# Neural-network predictions for real and hypothetical materials (not first-principles results)

compound  space group  method  remark  result
Mg<sub>3</sub>V<sub>3</sub>Ni<sub>4</sub>O<sub>16</sub>  No. 166  ML-r²SCAN  -  predicted band gap 0.00 eV
GaAs0.125P0.875/Ge on GaAs(001)  -  ML-HSE06 + SOC  this method failed a lab check  hole barrier from the first layer into the second -0.79 eV
crystalline Hf3V on amorphous HfO2 with 2 O/nm² between them  -  ML-r²SCAN  a learned potential made the glass  unrelaxed work of separation 3.94 J/m²
C<sub>12</sub>H<sub>7</sub>Cl<sub>3</sub>  No. 2  ML-r2SCAN+rVV10  -  hole mass 5.4 m_e